Estimates, from a fitted model

# ML-estimated incompressibility [GPa]; ML-estimated heat conductivity [W/m·K]
CrHBr2 18.6 1.8
CrCoSiRh 219 11
K<sub>0.98</sub>Na<sub>0.02</sub>AlSiO<sub>4</sub> 57 2.7
GaPd<sub>5</sub>I<sub>2</sub> (No. 139) 39.4 16
SrGa<sub>8</sub>Co<sub>4</sub> 95 13
TaNbFe<sub>2</sub>O<sub>8</sub> 200 3.5
MnRhIrSi2 181 13
KAlGeO4 53 3.1
TaN<sub>0.5</sub>C<sub>0.5</sub> (No. 189) 351 41
Ce<sub>2</sub>SbPd 63 1.5
Ge<sub>10</sub>Te<sub>3</sub> 41.9 6.8
Rb0.083Cs0.747Fe1.72Se2 20.8 1.2
CeOs<sub>4</sub>Mg<sub>11.64</sub>F<sub>0.36</sub> 84 4.4
TiClSe (Pmmn) 25.0 3.1
CeHfAl<sub>3</sub> 91 9
Ba<sub>3</sub>Re<sub>0.1</sub>NbMo<sub>0.9</sub>O<sub>8.5</sub> (No. 166) 74 1.2